## Rb₄Ba₆Ni₅Ir₅O₃₀ (No. 166)
ML-r2SCAN meta-GGA results
E_form: -1.7 eV/atom